Q: What does ML-r2SCAN with HSE06 band edges give for Pt on Ge's site in Mg2Ge in Fm-3m (remark: further charges may be stable)?
A: The transition level above valence band (+1/0) is 0.31 eV.

Task: estimate the ML-hybrid DFT (HSE06) result for Br_S in aluminum sulfide (AlS) in P6₃/mmc (remark: further charges may be stable).
Answer: transition level above valence band (+1/0) 1.95 eV

Q: What does ML-r2SCAN with HSE06 band edges give for N on O's site in LaVO4 in I41/amd (remark: further charges may be stable)?
A: The transition level above valence band (+1/0) is 1.40 eV.

Q: What does ML-r2SCAN with HSE06 band edges give for O vacancy in NbOI2Cl in C2 (remark: further charges may be stable)?
A: The transition level above valence band (+1/0) is 1.24 eV.

Task: estimate the ML-PBE0 result for Al_Zn in zinc oxide (ZnO) in P6₃mc (remark: further charges may be stable).
Answer: transition level above valence band (+1/0) 2.97 eV

Task: estimate the ML-hybrid DFT (HSE06) result for Gd on Ca's site in Ca2ZnAs2 in P3m1 (remark: further charges may be stable; 4f levels left out).
Answer: transition level above valence band (+1/0) 1.13 eV

Task: estimate the ML-hybrid DFT (HSE06) result for O_F in BaMg₂Si₆Bi₆O₂₁F₆ in P1̄ (remark: further charges may be stable).
Answer: transition level above valence band (+1/0) 0.35 eV

Task: estimate the ML-r2SCAN with HSE06 band edges result for interstitial H in KC3O4N3 in C2/m (remark: further charges may be stable).
Answer: transition level above valence band (+1/0) 0.66 eV

Q: What does ML-hybrid DFT (HSE06) give for Se vacancy in In6UNbSe8 in F-43m (remark: further charges may be stable)?
A: The transition level above valence band (+1/0) is 0.69 eV.

Q: What does ML-r2SCAN+rVV10 with HSE06 band edges give for Sb_Sn in magnesium tin phosphide (MgSnP₂) in I4̄2d (remark: further charges may be stable)?
A: The transition level above valence band (+1/0) is 1.59 eV.

Task: estimate the ML-hybrid DFT (HSE06) result for Co on S's site in SrTeS2 in Pm (remark: further charges may be stable).
Answer: transition level above valence band (+1/0) 0.49 eV

Task: estimate the ML-hybrid DFT (HSE06) result for Ge on Ga's site in GaAl2N3 in Cc (remark: further charges may be stable).
Answer: transition level above valence band (+1/0) 4.41 eV

Task: estimate the ML-hybrid DFT (HSE06) result for v_S in Be₄P₂S in I4̄m2 (remark: further charges may be stable).
Answer: transition level above valence band (+1/0) 1.33 eV

Q: What does ML-hybrid DFT (HSE06) give for interstitial N in Sr2VN3 in Cmce (remark: further charges may be stable)?
A: The transition level above valence band (+1/0) is 0.69 eV.

Task: estimate the ML-r2SCAN with HSE06 band edges result for Mn_Ni in CaNi₃(CO₃)₄ in R32 (remark: further charges may be stable).
Answer: transition level above valence band (+1/0) 1.95 eV

Task: estimate the ML-DD-RSH-CAM result for Ca_Lu in lutetium tungsten oxide (Lu₂W₃O₁₂) in Ia3̄d (remark: further charges may be stable).
Answer: transition level above valence band (+1/0) 1.58 eV